Machine-learning estimates, not calculations

According to ML-estimated r2SCAN, diffusing S interstitials [-2] in 3C-SiC has a diffusion barrier of 1.87 eV.
At the surrogate r2SCAN level, Ni atom at an interstitial site in charge state +1 in AlN (wurtzite) shows an activation energy for migration of 0.99 eV.
At the ML-estimated HSE06 level, P atom at an interstitial site carrying total charge -1 in tetragonal SrTiO3 shows a migration barrier of 1.2 eV.
At the surrogate r2SCAN level, mobile interstitial Ni carrying total charge +2 in AlAs (zinc-blende) shows a migration enthalpy of 0.73 eV.